{"compound": "monoclinic In9 Mg3 Sr1", "space_group": "C2/m", "method": "ML-r²SCAN", "lowest unscreened intraband plasma energy over electric-field directions [eV]": 5.50}